Properties predicted by machine learning for known or invented materials

Calculations on Al on the B site in hexagonal BP [P63mc, #186] with ML-HSE06 (remark: further charges may be stable) yield a charge-state transition level (0/1+) referenced to the VBM of 0.0 eV. Calculations on N on the O site in orthorhombic Ca5Ga6O14 (calcium gallium oxide) [Cmc21, #36] with ML-r2SCAN with HSE06 band edges (remark: further charges may be stable) yield a charge-state transition level (0/1+) referenced to the VBM of 1.4 eV. Calculations on V on Mg's site in Ca4MgSi2N6 [Fddd] with ML-r2SCAN with HSE06 band edges (remark: further charges may be stable) yield a charge-state transition level (0/1+) referenced to the VBM of 1.8 eV. Calculations on F on the O site in monoclinic KS2O3 [Cc, #9] with ML-HSE06 (remark: further charges may be stable) yield a charge-state transition level (0/1+) referenced to the VBM of 2.2 eV. Calculations on N on the O site in triclinic ordered Ga0.5Al1.5O3 [P-1, #2] with ML-r2SCAN with HSE06 band edges (remark: further charges may be stable) yield a charge-state transition level (0/1+) referenced to the VBM of 1.3 eV. With ML-r2SCAN with HSE06 band edges, we obtain for P on the N site in orthorhombic Ca(N3)2 [Fddd, #70] (remark: further charges may be stable) a charge-state transition level (0/1+) referenced to the VBM of 1.2 eV. With ML-HSE06, we obtain for Se on the As site in aktashite (Cu6Hg3As4S12) (remark: further charges may be stable) a charge-state transition level (0/1+) referenced to the VBM of 0.4 eV. With ML-HSE06, we obtain for Sc on Ba's site in Ba2TiO4 [P21/c] (remark: further charges may be stable) a charge-state transition level (0/1+) referenced to the VBM of 4.6 eV. Calculations on Mn on the Ca site in tetragonal Ca4Sb2O [I4/mmm, #139] with ML-r2SCAN+rVV10 with HSE06 band edges (remark: further charges may be stable) yield a charge-state transition level (0/1+) referenced to the VBM of 0.1 eV. Calculations on Si on Al's site in Fe2TaAl [Fm-3m] with ML-r2SCAN with HSE06 band edges (remark: further charges may be stable) yield a charge-state transition level (0/1+) referenced to the VBM of 1.5 eV. With ML-HSE06, we obtain for O on the As site in orthorhombic Sr3As4 (strontium arsenide) [Fdd2, #43] (remark: further charges may be stable) a charge-state transition level (0/1+) referenced to the VBM of 0.4 eV. Calculations on Sb on Sn's site in Pt2SnS6 [C2/m] with ML-HSE06 (remark: further charges may be stable) yield a charge-state transition level (0/1+) referenced to the VBM of 1.5 eV. Calculations on interstitial Cu in triclinic CuScSnTe3 (copper scandium tin telluride) [P-1, #2] with ML-r2SCAN with HSE06 band edges (remark: further charges may be stable) yield a charge-state transition level (0/1+) referenced to the VBM of 0.7 eV. With ML-r2SCAN with HSE06 band edges, we obtain for O vacancy in SrWO4 [I41/a] (remark: further charges may be stable) a charge-state transition level (0/1+) referenced to the VBM of 3.4 eV. With ML-HSE06, we obtain for interstitial P in orthorhombic BeSiP2 [Pca21, #29] (remark: further charges may be stable) a charge-state transition level (0/1+) referenced to the VBM of 1.0 eV. With ML-DD-RSH-CAM, we obtain for interstitial Sr in Sr2InAlS5 [P63/m] (remark: further charges may be stable) a charge-state transition level (0/1+) referenced to the VBM of 3.1 eV. Calculations on Br on the O site in triclinic Hf16O31Te [P1, #1] with ML-HSE06 (remark: further charges may be stable) yield a charge-state transition level (0/1+) referenced to the VBM of 2.9 eV. With ML-HSE06, we obtain for interstitial H in BaV2TeO8 [P21/c] (remark: further charges may be stable) a charge-state transition level (0/1+) referenced to the VBM of 1.7 eV. With ML-HSE06, we obtain for Li on the Mg site in monoclinic Mg2Ge3O8 [C2/m, #12] (remark: further charges may be stable) a charge-state transition level (0/1+) referenced to the VBM of 0.3 eV. With ML-r2SCAN with HSE06 band edges, we obtain for F on the O site in orthorhombic Li4Mo3PS4O3 [P212121, #19] (remark: further charges may be stable) a charge-state transition level (0/1+) referenced to the VBM of 0.9 eV. With ML-DD-RSH-CAM, we obtain for Ti on the Al site in trigonal BaAlSnH (barium aluminum tin hydride) [P3m1, #156] (remark: further charges may be stable) a charge-state transition level (0/1+) referenced to the VBM of 0.3 eV. With ML-PBE0, we obtain for Mo on In's site in In2O3 [C2/m] (remark: further charges may be stable) a charge-state transition level (0/1+) referenced to the VBM of 2.7 eV. Calculations on Al on the Ti site in tetragonal TiSnO4 (titanium tin oxide) [I41md, #109] with ML-HSE06 (remark: further charges may be stable) yield a charge-state transition level (0/1+) referenced to the VBM of 0.2 eV. With ML-HSE06, we obtain for Co on the Y site in YAM (Y4Al2O9) (remark: further charges may be stable) a charge-state transition level (0/1+) referenced to the VBM of 0.9 eV.